Within ML-r²SCAN+rVV10, melt-quenched amorphous (Hf<sub>0.64</sub>Si<sub>0.25</sub>Te<sub>0.11</sub>)O<sub>2</sub> (remark: a learned potential made the glass) is found to have an E<sub>form</sub> of -3.22 eV/atom.

BL NaW<sub>2</sub>O<sub>2</sub>Br<sub>6</sub> was studied in ML-r²SCAN+rVV10 (remark: this method failed a lab check), where its separation work equals 0.242 J/m2.

K<sub>4</sub>YNp<sub>3</sub>O<sub>12</sub> (space group Im-3m) was studied in ML-r2SCAN, where its ΔE<sub>f</sub> equals -3.00 eV/atom.

Within ML-HSE06, on the structure from r²SCAN, Ca<sub>3</sub>La<sub>4</sub>Sc<sub>2</sub>O<sub>12</sub> (space group C222<sub>1</sub>) is found to have a high-frequency dielectric constant (HSE06) of 3.98.

The (110) surface of Ca3MgO4 (space group Pm-3m) was studied in ML-r2SCAN, where its surface energy σ equals 0.99 J/m2.

zircon-type tantalum borate (110) on rhombohedral germanium telluride (11-20), coincidence cell 2 was studied in ML-r²SCAN+rVV10 with HSE06 band edges, where its valence band lineup (TaBO<sub>4</sub> measured from GeTe) equals -4.41 eV.

Within ML-r²SCAN+rVV10 with HSE06 band edges, the interface between CuAu(101) and lanthanum indate (100) (orthorhombic perovskite structure) is found to have a Schottky barrier to the conduction band of 1.82 eV.

F<sub>S</sub> in Sb<sub>2</sub>S<sub>3</sub> (space group Pnma) (optimal growth conditions for forming the defect) was studied in ML-r²SCAN+rVV10 with HSE06 band edges (remark: further charges may be stable), where its defect formation energy E^f for a mid-gap Fermi level equals 0.28 eV.

melt-quenched amorphous Si<sub>23.2</sub>Al<sub>16.8</sub>O<sub>36.6</sub>N<sub>23.4</sub> was studied in ML-r2SCAN (remark: a learned potential made the glass), where its predicted bandgap energy with band tails included equals 3.51 eV.

P-4m2 AlInAs2(112) [zincblende (110)] on Cmcm Ca3VN3(001) was studied in ML-r²SCAN+rVV10 (remark: this method failed a lab check), where its interface separation energy equals 1.29 J/m2.

Within an ML model of a learned potential, melt-quenched amorphous Si<sub>15.9</sub>La<sub>15.5</sub>Al<sub>6.4</sub>O<sub>57.2</sub>N<sub>5</sub> is found to have a dens. of 4.36 g/cc.

Within ML-HSE06, C<sub>Sb</sub> in AlSb (space group P6<sub>3</sub>mc) (remark: further charges may be stable) is found to have a transition level ε(0/-) measured from the VBM of 0.05 eV.

PbTcTiSnO<sub>6</sub> (space group R3m) was studied in ML-r2SCAN, where its shear modulus μ equals 59 GPa.

Sr8NiIn2 (space group C2/m) was studied in ML-r2SCAN, where its bulk elastic modulus equals 19.0 GPa.

Within ML-r2SCAN, neutral Vac<sub>P</sub> in LaV<sub>4</sub>P<sub>6</sub> (space group Cmcm) (at the P-rich extreme) is found to have a ΔE<sub>f</sub> of 2.17 eV.

Within ML-r²SCAN+U, GePbS<sub>2</sub>O<sub>10</sub> (space group Imm2) (remark: without LO-TO splitting) is found to have a highest Γ-point phonon frequency of 1251 cm-1.